| Crystal | Symmetry | Case | Method | Result |
|---|---|---|---|---|
| Mg2Rh3Ga | P-3m1 | (01-11) surface | ML-r²SCAN | r2SCAN E$_{ad}$(CO) -2.44 eV |
| NbTi$_3$N$_4$ | P6$_3$/mmc | (21$\bar{3}$0)-oriented surface | ML-r²SCAN | adsorption energy E$_{ads}$ of O at the r2SCAN level -2.39 eV |
| LiNi3Ga4 | R-3m | (0001) surface | ML-RPBE | energy of adsorption of CO (GGA-RPBE) -0.69 eV |
| Ta6Mn5 | Ibam | (010) surface | an ML model of the study of adsorption in HSE06 (starting from r²SCAN's structures) | ΔE$_{ads}$(NH$_3$) at the HSE06 level -1.21 eV |